P6/mmm TiB2(0001) on Fm-3m Mg2Ge(111) | ML-r2SCAN+rVV10 (remark: this method failed a lab check) | work of separation W_sep: 2.38 J/m^2
Pm-3m CsCl(110) on R-3c LaAlO3(10-14) | ML-r2SCAN+rVV10 (remark: this method failed a lab check) | work of separation W_sep: 0.57 J/m^2
La2O3(110) [Ia-3]/CdTe(110) [F-43m], coincidence cell 2 | ML-r2SCAN+rVV10 (remark: this method failed a lab check) | work of separation W_sep: 0.47 J/m^2
P6/mmm ScB2(0001) on C2/m AlNbO4(20-1), fit 3 | ML-r2SCAN+rVV10 (remark: this method failed a lab check) | work of separation W_sep: 1.92 J/m^2
MgBr2(0001) [P-3m1]/W(110) [Im-3m] | ML-r2SCAN+rVV10 (remark: this method failed a lab check) | work of separation W_sep: 0.35 J/m^2
Ru(0001) [P63/mmc]/CuGaSe2(110) [I-42d] | ML-r2SCAN+rVV10 (remark: this method failed a lab check) | work of separation W_sep: 2.21 J/m^2
P63/mmc Ru2B3(10-10) on Pna21 ZnSiN2(010) | ML-r2SCAN+rVV10 (remark: this method failed a lab check) | work of separation W_sep: 2.65 J/m^2
BaZnOS(010) [Cmcm]/Nb5Te4(110) [I4/m] | ML-r2SCAN+rVV10 (remark: this method failed a lab check) | work of separation W_sep: 0.51 J/m^2
P63mc ZnO(0001)A on I4/mmm Sr4As2O(101), fit 2 | ML-r2SCAN+rVV10 (remark: this method failed a lab check) | work of separation W_sep: 2.02 J/m^2
SrS2(001) [I4/mcm]/AlInP2(001) [P-4m2] [zincblende (100)] | ML-r2SCAN+rVV10 (remark: this method failed a lab check) | work of separation W_sep: 1.19 J/m^2
F-43m GaAs(111)A on P-62m Pd2Si(11-21) | ML-r2SCAN+rVV10 (remark: this method failed a lab check) | work of separation W_sep: 1.81 J/m^2
Ca2Nb2O7(110) [Fd-3m]/HoNiSb(110) [F-43m] | ML-r2SCAN+rVV10 (remark: this method failed a lab check) | work of separation W_sep: 1.02 J/m^2
SrBi2O4(100) [C2/m]/La2Si2O7(001) [P21/c] | ML-r2SCAN+rVV10 (remark: this method failed a lab check) | work of separation W_sep: 0.54 J/m^2
Hf5Ge3(0001) [P63/mcm]/W(110) [Im-3m], coincidence cell 2 | ML-r2SCAN+rVV10 (remark: this method failed a lab check) | work of separation W_sep: 4.31 J/m^2
Ti(0001) [P63/mmc]/Tc(10-11) [P63/mmc], coincidence cell 3 | ML-r2SCAN+rVV10 (remark: this method failed a lab check) | work of separation W_sep: 5.82 J/m^2
MoO2(101) [P42/mnm]/Ag2O(100) [Pn-3m], coincidence cell 2 | ML-r2SCAN+rVV10 (remark: this method failed a lab check) | work of separation W_sep: 2.42 J/m^2
Mo3Al2C(110) [P4132]/CuSe2(001) [Pnnm] | ML-r2SCAN+rVV10 (remark: this method failed a lab check) | work of separation W_sep: 3.00 J/m^2
InP(110) [F-43m]/AlAsO4(0001) [P3121] | ML-r2SCAN+rVV10 (remark: this method failed a lab check) | work of separation W_sep: 0.76 J/m^2
Pt2B(0001) [P63/mmc]/Bi2Te3(0001) [R-3m] | ML-r2SCAN+rVV10 (remark: this method failed a lab check) | work of separation W_sep: 1.34 J/m^2
NbSe2(0001) [P63/mmc]/SrZn2As2(10-11) [P-3m1] | ML-r2SCAN+rVV10 (remark: this method failed a lab check) | work of separation W_sep: 0.62 J/m^2
Pm-3n Nb3Au(111) on Pm-3m BaSnO3(100), fit 2 | ML-r2SCAN+rVV10 (remark: this method failed a lab check) | work of separation W_sep: 3.58 J/m^2
CdF2(111) [Fm-3m]/InGaO3(11-20) [P63/mmc] | ML-r2SCAN+rVV10 (remark: this method failed a lab check) | work of separation W_sep: 1.08 J/m^2
In6S7(001) [P21/m]/BeO(0001)A [P63mc] | ML-r2SCAN+rVV10 (remark: this method failed a lab check) | work of separation W_sep: 0.89 J/m^2
Nb3Te(100) [Pm-3n]/Ba3In2O6(001) [I4/mmm] | ML-r2SCAN+rVV10 (remark: this method failed a lab check) | work of separation W_sep: 1.95 J/m^2
PbTe(100) [Fm-3m]/SrZrO3(010) [Pnma] | ML-r2SCAN+rVV10 (remark: this method failed a lab check) | work of separation W_sep: 0.72 J/m^2
NdHg(100) [Pm-3m]/AgTcO4(001) [I41/a] | ML-r2SCAN+rVV10 (remark: this method failed a lab check) | work of separation W_sep: 4.68 J/m^2
WN(10-10) [P-6m2]/ScS(100) [Fm-3m] | ML-r2SCAN+rVV10 (remark: this method failed a lab check) | work of separation W_sep: 1.70 J/m^2
In(001) [I4/mmm]/Si2N2O(110) [Cmc21] | ML-r2SCAN+rVV10 (remark: this method failed a lab check) | work of separation W_sep: 1.13 J/m^2
InPO4(010) [Cmcm]/ScRh3(100) [Pm-3m] | ML-r2SCAN+rVV10 (remark: this method failed a lab check) | work of separation W_sep: 2.24 J/m^2
F-43m ZnTe(110) on F-43m BAs(110), fit 3 | ML-r2SCAN+rVV10 (remark: this method failed a lab check) | work of separation W_sep: 0.72 J/m^2
ScPdSb(110) [F-43m]/InP(110) [F-43m] | ML-r2SCAN+rVV10 (remark: this method failed a lab check) | work of separation W_sep: 1.54 J/m^2
LuIr2(100) [Fd-3m]/Y6WO12(10-11) [R-3] | ML-r2SCAN+rVV10 (remark: this method failed a lab check) | work of separation W_sep: 2.51 J/m^2